Calculated results with some random noise added

crystal, symmetry, system, theory, remark, result
monoclinic HfO2, -, complex of a single Ca atom replacing Hf and the Nb-on-Hf substitution at nearest-neighbour separation, approximate HSE06, -, "-1/-2 level, VBM-referenced 3.87 eV"
germanium, -, Al-on-Ge substitution directly beside an extra H atom between lattice sites, approximate HSE06, -, binding energy for all-neutral constituents 1.56 eV
alpha-quartz SiO2, P3221, B_Si-Li_i pair, approximate HSE06, -, energy released by the reaction B_Si(-1) + Li_i(+1) → B_Si–Li_i(0) 1.18 eV
GaN, P63mc, "vacancy-mediated Sc diffusion, wurtzite, on Ga's site, paired with a vacancy of Ga, charge -3", approximate r2SCAN, -, kinetic barrier to long-range diffusion (within the (0 0 1) plane) 2.3 eV
ZrO2, -, "interstitial Ge atoms in the 0 charge state, monoclinic", approximate HSE06, -, migration enthalpy (within the (1 0 0) plane) 2.34 eV
silicon, -, substitutional Bi on the Si site as a nearest neighbour of an empty Si lattice site, approximate HSE06, -, 0/-1 level relative to the VBM 0.67 eV
α-Al2O3, -, Ge on Al's site next to Y on Al's site, approximate HSE06, Ge_Al–Y_Al(-3) may not be converged; some electrons of Ge_Al–Y_Al(-3) may be the host's own, transition level above valence band (-1/-3) 7.25 eV
β-Ga2O3, -, Be_Ga-Be_Ga complex, approximate HSE06, -, equilibrium binding energy at mid-gap -0.43 eV
4H-SiC, P63mc, B on Si's site, approximate HSE06, -, transition level above valence band (0/-1) 0.62 eV
hexagonal La2O3, -, La vacancy, approximate HSE06, the host may rearrange around v_La(0); the host may rearrange around v_La(-1), ε(0/-1) above the valence band maximum 0.73 eV
zinc-blende SiGe, F-43m, "1NN complex of P substituting for Si with B occupying one Si site, an ordered alloy", approximate HSE06, B_Si–P_Si(0) can rearrange into a lower defect; B_Si(-1) can rearrange into a lower defect; P_Si(+1) can rearrange into a lower defect, pair binding energy at total charge 0 0.62 eV
"Hf0.5Zr0.5O2 in hafnia's polar orthorhombic form, with Hf and Zr in alternate (001) planes", -, V_Hf vacancy paired with a missing oxygen atom, approximate HSE06, v_Hf–v_O(-4) may not be converged; v_Hf–v_O(-6) may not be converged, transition level above valence band (-4/-6) 5.88 eV